# Predictions of a model fitted to DFT for known or invented materials (not calculations)

A neutral Ge vacancy in Ca2GeAs2 (I-43m) was studied in ML-r²SCAN+rVV10, where its M_tot(with vacancy) − M_tot(pristine) equals 0.000 μB.